Approximate values from a learned model

Calculations on amorphous Ti21.2Ta10.4O68.4 with ML-r2SCAN+rVV10 (remark: a learned potential made the glass) yield a mass per unit volume of 5.5 g cm⁻³.
With ML-r2SCAN+rVV10, we obtain for amorphous Y–Ge–O–N (22.5 at.% Y, 18.4 at.% Ge, 36.7 at.% O and 22.5 at.% N) (remark: a learned potential made the glass) a mass per unit volume of 5.1 g cm⁻³.
With ML-r2SCAN+rVV10, we obtain for amorphous Zr20.6W7In4.1O68.3 (remark: a learned potential made the glass) a mass per unit volume of 5.9 g cm⁻³.
With ML-r2SCAN+rVV10, we obtain for LaSi glass (atomic ratio La:Si = 67:33) (remark: a learned potential made the glass) a mass per unit volume of 5.7 g cm⁻³.
Calculations on amorphous Ge43Si33W12In12 oxide with ML-r2SCAN+rVV10 (remark: a learned potential made the glass) yield a mass per unit volume of 3.8 g cm⁻³.
With ML-r2SCAN, we obtain for CoFeB glass (atomic ratio Co:Fe:B = 61:19:20) (remark: a learned potential made the glass) a mass per unit volume of 8.1 g cm⁻³.
With ML-r2SCAN+rVV10, we obtain for amorphous Si–Mg–La–B–O–N (26.7 at.% Si, 5.9 at.% Mg, 4.3 at.% La, 2.4 at.% B, 43.7 at.% O and 17 at.% N) (remark: a learned potential made the glass) a mass per unit volume of 3.2 g cm⁻³.
Calculations on YNiHf glass (atomic ratio Y:Ni:Hf = 48:47:5) with ML-r2SCAN (remark: a learned potential made the glass) yield a mass per unit volume of 6.4 g cm⁻³.